Estimated by a model fitted to DFT

compound & theory & remark & work of separation [J/m²] \\
\hline
C-ended Ti3AlC(001) with a rhodium(001) overlayer & ML-predicted r2SCAN+rVV10 & this method has passed no lab check, and failed one on pairs that react & 4.9 \\
Fm-3m Co2MnSi(111) on C2/m As2Te3(100) & ML-predicted r2SCAN+rVV10 & this method failed a lab check: work of separation & 3 \\